Pd3Ta (Pm-3m)
functional: ML-r2SCAN meta-GGA
orientation-averaged linear expansion coefficient α(300 K): 10.6 ppm/°C

Ag2BeSiTe4 (I-42m)
functional: ML-r2SCAN, quasi-harmonic to first order
mean linear thermal expansion coefficient at 300 K from r2SCAN: 8.6 ppm/°C

Ga8P7N (F-43m)
functional: ML-r2SCAN meta-GGA
orientation-averaged linear expansion coefficient α(300 K): 5.8 ppm/°C

PrHf3Ti9Co2SiNi2 (R3)
functional: ML-r2SCAN, quasi-harmonic to first order
mean linear thermal expansion coefficient at 300 K from r2SCAN: 8.4 ppm/°C

WLuO4 (P2/c)
functional: ML-r2SCAN+U
orientation-averaged linear expansion coefficient α(300 K): 6.9 ppm/°C

HfLu2O5 (Cmc2_1)
functional: ML-r2SCAN, quasi-harmonic to first order
mean linear thermal expansion coefficient at 300 K from r2SCAN: 3.4 ppm/°C

Ca3SiO (P6_3/mmc)
functional: ML-r2SCAN meta-GGA
orientation-averaged linear expansion coefficient α(300 K): 14.8 ppm/°C

zinc peroxide (Pbcn)
functional: ML-r2SCAN, quasi-harmonic to first order
mean linear thermal expansion coefficient at 300 K from r2SCAN: 9.5 ppm/°C

CuY2O4 (Pnma)
functional: ML-r2SCAN meta-GGA
orientation-averaged linear expansion coefficient α(300 K): 6.8 ppm/°C

Ca2Mg28Ti5Pd7 (Pmna)
functional: ML-r2SCAN, quasi-harmonic to first order
mean linear thermal expansion coefficient at 300 K from r2SCAN: 15.2 ppm/°C

lead(IV) sulfide (P6_3/mmc)
functional: ML-r2SCAN+rVV10, quasi-harmonic to first order
mean linear thermal expansion coefficient at 300 K from r2SCAN: 15.1 ppm/°C

AlPd2Ho (Fm-3m)
functional: ML-r2SCAN, quasi-harmonic to first order
mean linear thermal expansion coefficient at 300 K from r2SCAN: 16.5 ppm/°C

AlGeO3 (Pmn2_1)
functional: ML-r2SCAN, quasi-harmonic to first order
mean linear thermal expansion coefficient at 300 K from r2SCAN: 3.5 ppm/°C

V15Y6Ge9C2 (Pmmn)
functional: ML-r2SCAN meta-GGA
orientation-averaged linear expansion coefficient α(300 K): 8.9 ppm/°C

VAl3O4 (Pm-3m)
functional: ML-r2SCAN meta-GGA
orientation-averaged linear expansion coefficient α(300 K): 8.8 ppm/°C

Al2Ga3Pt3 (Ia-3d)
functional: ML-r2SCAN, quasi-harmonic to first order
mean linear thermal expansion coefficient at 300 K from r2SCAN: 10.7 ppm/°C